Machine-learning estimates, not calculations

crystal & symmetry & case & theory & remark & result \\
\hline
beta-gallium oxide & C2/m, #12 & defect pair of a N atom occupying an O lattice site and a Sn atom occupying a Ga lattice site & ML-estimated HSE06 & shallow levels aren't counted & (2+/+) charge transition level above the VBM 1.1 eV \\
monoclinic HfO2 & P21/c & Cd on Hf's site next to a vacancy of Hf & ML-predicted HSE06 & shallow levels aren't counted & (3-/4-) charge transition level above the VBM 2.42 eV \\